A fitted model's guesses for known or invented materials (not first-principles results):

- Sb in Rh at 650 K: ML-r2SCAN Gibbs free energy of grain boundary segregation -0.66 eV
- monoclinic Au<sub>8</sub>Cu<sub>2</sub>In<sub>8</sub>Sr<sub>6</sub>Y<sub>3</sub> (space group P2, monoclinic): ML-r2SCAN rigidity modulus 24.2 GPa
- a-Ge<sub>15</sub>Si<sub>33</sub>Se<sub>52</sub>: ML-r2SCAN (remark: a learned potential made the glass) static relative permittivity 9.6
- P4<sub>2</sub>/mnm MoO<sub>2</sub> (101) on top of Pmn2<sub>1</sub> Te<sub>2</sub>SO<sub>7</sub> (010), fit 2: ML-r2SCAN+rVV10 with HSE06 band edges (remark: this method failed a lab check) n-type SBH 1.15 eV
- Bi (01-12)/1L-SnS contact: ML-r2SCAN+rVV10 ideal work of separation (unrelaxed) 0.43 J/m^2
- a-Si<sub>0.95</sub>Y<sub>0.05</sub>O<sub>1.83</sub>N<sub>0.096</sub>: an ML model of a learned potential ρ 2.38 g/cm³
- orthorhombic Ca<sub>2</sub>GaLaO<sub>5</sub> (space group Fmmm, orthorhombic): ML-r2SCAN ε<sub>∞</sub> 3.97
- amorphous Se68Sr32 oxide: ML-HSE06 (remark: a learned potential made the glass) estimated E<sub>gap</sub> (incl. tail states) 4.41 eV
- tetragonal BiZn<sub>12</sub> (space group I4/mmm, tetragonal): ML-r2SCAN estimated E<sub>gap</sub> 0.00 eV
- NiPt2B3 (space group P-3m1), (01-12) surface: ML-r2SCAN γ<sub>surf</sub> 1.19 J/m^2
- rhombohedral AlGeTe<sub>3</sub> (space group R-3, rhombohedral), temperature: 300: ML-r2SCAN+rVV10 average LTC at room temperature excluding isotope scattering, from r2SCAN Boltzmann transport calculations 4.0 W m-1 K-1
- trigonal BaO<sub>8</sub>V<sub>2</sub>Zr(10-12) surface (space group P-3m1, trigonal), from the bulk band edges: ML-r2SCAN ionization potential 7.68 eV
- In0.3125Al0.6875As/InAs0.4375P0.5625 on InP(001): ML-HSE06 with spin–orbit coupling (remark: this method failed a lab check) electron barrier from the first layer into the second layer -0.70 eV
- Si<sub>3</sub>Ca/amorphous ZrO<sub>2</sub>: ML-r2SCAN (remark: a learned potential made the glass) work of separation W<sub>sep</sub> without relaxation 2.02 J/m^2
- Hf(0001) on Al-ended LiAlO2(101) (γ-LiAlO2 structure): ML-r2SCAN+rVV10 with HSE06 band edges n-type SBH 2.36 eV
- hexagonal NbS<sub>4</sub>Sn<sub>2</sub>Ta (space group P-6m2, hexagonal): ML-r2SCAN ρ(300 K) 33.4 μΩ·cm
- amorphous 71.5HfO<sub>2</sub>–24.9TiO<sub>2</sub>–3.6La<sub>2</sub>O<sub>3</sub> (mol%): ML-r2SCAN+rVV10 (remark: a learned potential made the glass) E-modulus 137 GPa
- CuZn (110)/MgSiN<sub>2</sub> (010): ML-r2SCAN+rVV10 with HSE06 band edges n-type SBH 2.99 eV
- triclinic Mn<sub>26</sub>Rh<sub>3</sub>V<sub>9</sub> (space group P1, triclinic): ML-r2SCAN compression modulus 89 GPa
- LiSr2BiSe (space group P63/mmc): ML-r2SCAN compression modulus 36.1 GPa
- tetragonal As<sub>2</sub>Cd<sub>2</sub>Mg (space group I4<sub>1</sub>/acd, tetragonal): ML-r2SCAN+rVV10 (remark: without LO-TO splitting) highest Γ-point phonon frequency 271 cm⁻¹
- Yb<sub>3</sub>Si<sub>5</sub>/3C-SiC (100) interface: ML-r2SCAN γ<sub>int</sub> 2.03 J/m^2
- YPb3 on SiGe(110): ML-r2SCAN with HSE06 band edges (remark: this method failed a lab check) n-type SBH 0.69 eV
- trigonal NaS<sub>8</sub>ScW<sub>2</sub> (space group P3m1, trigonal): ML-r2SCAN+rVV10 compression modulus 30.2 GPa
- Co<sub>57</sub>Ti<sub>13</sub>Y<sub>24</sub>Si<sub>6</sub> metallic glass: ML-r2SCAN (remark: a learned potential made the glass) formation energy relative to the pure elements -0.09 eV atom⁻¹
- tetragonal BiInO<sub>8</sub>V<sub>2</sub> (space group I-4m2, tetragonal): ML-r2SCAN static ε<sub>r</sub> 28.2
- Y3Ni2Ga4 (space group C2/m), (201) surface: ML-r2SCAN γ<sub>surf</sub> 1.30 J/m^2
- Fm-3m K<sub>2</sub>S (110)/I4/mmm Ba<sub>2</sub>ZrO<sub>4</sub> (001) junction: ML-r2SCAN+rVV10 (remark: this method failed a lab check) ideal work of separation 0.48 J/m^2
- SrAgAs (space group P63/mmc), (11-24) surface: ML-r2SCAN γ<sub>surf</sub> 0.76 J/m^2
- orthorhombic FeGePt(210) surface (space group Pnma, orthorhombic): ML-RPBE O adsorption energy (RPBE) 0.34 eV
- monoclinic HgMo<sub>3</sub>PdTa(101) surface (space group P2/m, monoclinic): ML-r2SCAN r2SCAN-calculated adsorption energy E<sub>ads</sub> for H<sub>2</sub>O -0.79 eV
- β-Ga<sub>0.75</sub>Al<sub>1.25</sub>O<sub>3</sub>/β-In<sub>0.5</sub>Al<sub>1.5</sub>O<sub>3</sub> heterojunction, coherently strained to (−201)-oriented β-Al<sub>0.75</sub>Ga<sub>1.25</sub>O<sub>3</sub>: an ML model of a dielectric-dependent hybrid with spin–orbit coupling (remark: this method failed a lab check) electron barrier from the first layer into the second layer -0.14 eV